Approximate values: calculated results with some random noise added.

For reference, the approximate HSE06+SOC band offset VBM(first layer) − VBM(second layer) for the InAs0.125P0.875/InAs0.4375P0.5625 interface, strained to InAs0.125P0.875 (001) is -0.15 eV.
The approximate HSE06+SOC value of the band offset VBM(first layer) − VBM(second layer) for the Al0.125Ga0.875N/In0.125Ga0.875N interface, strained to ZnO (0001) (remark: this method failed a lab check: barrier for holes) is -0.31 eV.
For reference, the approximate HSE06+SOC band offset VBM(first layer) − VBM(second layer) for Al0.5Ga0.5Sb/InAs on GaSb(001) is 0.0 eV.
Approximate dielectric-dependent hybrid+SOC band offset VBM(first layer) − VBM(second layer) for the Ba0.5Sr0.5ZrO3/Ba0.5Ca0.5HfO3 interface, strained to Ba0.5Sr0.5ZrO3 (001): 0.23 eV.
The approximate HSE06+SOC band offset VBM(first layer) − VBM(second layer) for the In0.9375Ga0.0625P/In0.8125Ga0.1875As0.0625P0.9375 interface, strained to InP (001) is -0.1 eV.
